ML-r2SCAN+rVV10 gives Pmc21 ScAlN2 (010) [wurtzite (10-10)]/I-43m Li3NbO4 (100) (remark: this method failed a lab check) a W_sep of 1.4 J/m².
ML-r2SCAN+rVV10 gives Pm-3m LaAlO3(100) on P63/mmc Cr2AlC(0001) (remark: this method failed a lab check) a W_sep of 2.6 J/m².
ML-r2SCAN+rVV10 predicts that C2/m AlWO4(20-1) on Fd-3m Si(100) (remark: this method failed a lab check) has a W_sep of 1.6 J/m².
ML-r2SCAN+rVV10 gives Fd-3m Pd13Te3(100) on Cmc21 Y3GaO6(110) (remark: this method failed a lab check) a W_sep of 1.2 J/m².
ML-r2SCAN+rVV10 predicts that P63/mcm Sc5Si3(10-10) on P42/mnm MgF2(100) (remark: this method failed a lab check) has a W_sep of 1.1 J/m².
ML-r2SCAN+rVV10 gives F-43m LiZnN (100)/F-43m InSb (100) (remark: this method failed a lab check) a W_sep of 1.6 J/m².
ML-r2SCAN+rVV10 gives Pm-3m TiRu (110)/Pm-3m TiTc (111) (remark: this method failed a lab check) a W_sep of 4.9 J/m².
ML-r2SCAN+rVV10 gives F-43m AlAs (110)/P42/mnm MgF2 (100) (remark: this method failed a lab check) a W_sep of 0.7 J/m².
ML-r2SCAN+rVV10 predicts that P42/mnm MoO2 (001)/P4132 Nb3Al2C (100) (remark: this method failed a lab check) has a W_sep of 3.3 J/m².
ML-r2SCAN+rVV10 predicts that F-43m AlSb (110)/I-42d CuBSe2 (101) (remark: this method failed a lab check) has a W_sep of 0.9 J/m².
ML-r2SCAN+rVV10 gives Cmcm TiSi2(010) on Pnnm PtO2(110) (remark: this method failed a lab check) a W_sep of 4.6 J/m².
ML-r2SCAN+rVV10 gives P-3m1 Hf2N2S (0001)/P-6m2 WC (11-20), fit 2 (remark: this method failed a lab check) a W_sep of 2.9 J/m².